Compound	Space group	Theory	Shear modulus [GPa]
SrHVO$_4$·2H$_2$O	Cc	ML-r²SCAN+rVV10	20.6
SrCaInN	Cmcm	ML-r2SCAN meta-GGA	27.6
Mg2ThP3	P6/mmm	ML-r2SCAN meta-GGA	36.5
Y$_3$Mg$_9$Al$_3$CoIr$_3$	P6$_3$/mmc	ML-r2SCAN meta-GGA	41.6
Li$_2$NdCuOSe$_2$	P4/nmm	ML-r²SCAN+rVV10	40.0
Y$_3$Sc$_9$Se$_{15}$S$_5$	P-1	ML-r2SCAN meta-GGA	29.1
alpha-Sr$_2$GeN$_2$	-	ML-r2SCAN meta-GGA	40.9
V$_4$PtGa$_3$	P-4m2	ML-r2SCAN meta-GGA	68
Ag$_2$PdGa	Imm2	ML-r2SCAN meta-GGA	29.1
Li$_3$GeSb$_2$Te$_3$	Fmmm	ML-r2SCAN meta-GGA	18.5
Ti$_2$Mo$_4$ZnGeC$_4$	P-6m2	ML-r2SCAN meta-GGA	115
Na$_4$HgP$_2$	P2$_1$/m	ML-r²SCAN+rVV10	14.8
InGaAlBiSb2	P3m1	ML-r2SCAN meta-GGA	26.8
Gd$_2$HoTi$_3$Ge$_3$	C2/m	ML-r2SCAN meta-GGA	59
Co$_4$Ir$_5$	Immm	ML-r2SCAN meta-GGA	143
Ca$_{16}$Mg$_7$SnBi$_{16}$	C2/c	ML-r²SCAN+rVV10	22.7
NiCoSe4	P2/m	ML-r2SCAN meta-GGA	25.5
Cu$_2$MnSnSe$_4$	I-4	ML-r2SCAN meta-GGA	21.7
Ba$_2$ZrIn$_3$	Cm	ML-r2SCAN meta-GGA	18.9
NdMgPt	P-62m	ML-r2SCAN meta-GGA	25.0
Mn$_2$Co$_2$F$_7$	C2/m	ML-r2SCAN meta-GGA	26.6
MgGd	I4$_1$22	ML-r2SCAN meta-GGA	22.2
Li$_5$Cu$_4$Ge$_4$As$_5$	R3m	ML-r2SCAN meta-GGA	35.3
HgGa$_4$Sb$_4$Te	I-4	ML-r²SCAN+rVV10	28.6